ML estimates for materials that may not exist (not first-principles results).

[ML-r2SCAN] amorphous hafnium lanthanum oxynitride (Hf0.96La0.04O1.095N0.59) (remark: a learned potential made the glass): static dielectric constant = 23.6
[ML-r2SCAN] a-Al0.67Zr0.15Li0.12Si0.06Ox (remark: a learned potential made the glass): static dielectric constant = 10.1
[ML-r2SCAN] a-S0.54Te0.19Ge0.17Sb0.1 (remark: a learned potential made the glass): static dielectric constant = 11.8
[ML-r2SCAN] amorphous Hf53Lu31Fe16 oxide (remark: a learned potential made the glass): static dielectric constant = 17.6
[ML-r2SCAN] amorphous silicon aluminum barium oxynitride (Si0.55Al0.32Ba0.13O1.202N0.339) (remark: a learned potential made the glass): static dielectric constant = 7.8
[ML-r2SCAN] amorphous Si83Au17 oxynitride with 35% N (remark: a learned potential made the glass): static dielectric constant = 6.68
[ML-r2SCAN] a-Sn0.45Si0.39As0.16 (remark: a learned potential made the glass): static dielectric constant = 22.4
[ML-r2SCAN] a-Sn0.3Zn0.26In0.25Ge0.19Ox (remark: a learned potential made the glass): static dielectric constant = 13.8
[ML-r2SCAN] amorphous gallium aluminum indium oxide (Al/(Ga+Al+In) = 0.13, In/(Ga+Al+In) = 0.1) (remark: a learned potential made the glass): static dielectric constant = 11.3
[ML-r2SCAN] a-La0.34Zr0.34Si0.32Ox (remark: a learned potential made the glass): static dielectric constant = 16.9
[ML-r2SCAN] a-Ti0.5Al0.5Ox (remark: a learned potential made the glass): static dielectric constant = 17.5
[ML-r2SCAN] amorphous Ge33P16Te51 (remark: a learned potential made the glass): static dielectric constant = 27.5
[ML-r2SCAN] amorphous Zr37Si35Y28 oxynitride with 50% N (remark: a learned potential made the glass): static dielectric constant = 19.0
[ML-r2SCAN] a-In0.59Zn0.27Mg0.14Ox (remark: a learned potential made the glass): static dielectric constant = 14.5
[ML-r2SCAN] a-Sb0.39Ge0.26Te0.18S0.17 (remark: a learned potential made the glass): static dielectric constant = 33.5
[ML-r2SCAN] amorphous Hf39H26B35 at 2.561 g/cm³ (remark: a learned potential made the glass): static dielectric constant = 16.8
[ML-r2SCAN] amorphous Ge12Se53P35 (remark: a learned potential made the glass): static dielectric constant = 9.2
[ML-r2SCAN] a-Al0.48Si0.27Ti0.25Ox (remark: a learned potential made the glass): static dielectric constant = 9.3
[ML-r2SCAN] a-In0.41Zn0.23Sn0.18Ge0.18Ox (remark: a learned potential made the glass): static dielectric constant = 14.1
[ML-r2SCAN] a-La0.67Ta0.25Hf0.08Ox (remark: a learned potential made the glass): static dielectric constant = 23.6
[ML-r2SCAN] a-Zn0.29Ge0.29W0.26Ga0.16Ox (remark: a learned potential made the glass): static dielectric constant = 9.6
[ML-r2SCAN] a-Nb0.82La0.18Ox (remark: a learned potential made the glass): static dielectric constant = 23.4
[ML-r2SCAN] a-Hf0.48Nb0.36Al0.16Ox (remark: a learned potential made the glass): static dielectric constant = 18.3
[ML-r2SCAN] amorphous Sb43Si13Se44 (remark: a learned potential made the glass): static dielectric constant = 19.6
[ML-r2SCAN] a-Ta0.63Te0.37Ox (remark: a learned potential made the glass): static dielectric constant = 20.5
[ML-r2SCAN] a-SiHfGeOx (Si:Hf:Ge = 52:32:16) (remark: a learned potential made the glass): static dielectric constant = 7.09
[ML-r2SCAN] amorphous Si45Ti28Al21B6 oxide (remark: a learned potential made the glass): static dielectric constant = 7.18
[ML-r2SCAN] amorphous hafnium scandium oxynitride (Hf0.9Sc0.1O0.78N0.78) (remark: a learned potential made the glass): static dielectric constant = 24.9
[ML-r2SCAN] a-Sn0.46Te0.34Zn0.2Ox (remark: a learned potential made the glass): static dielectric constant = 15.5
[ML-r2SCAN] a-Te0.44Sr0.34Se0.22 (remark: a learned potential made the glass): static dielectric constant = 19.5
[ML-r2SCAN] amorphous Zn83Y11Si6 oxynitride with 24% N (remark: a learned potential made the glass): static dielectric constant = 13.9
[ML-r2SCAN] amorphous In39As18H43 (remark: a learned potential made the glass): static dielectric constant = 18.4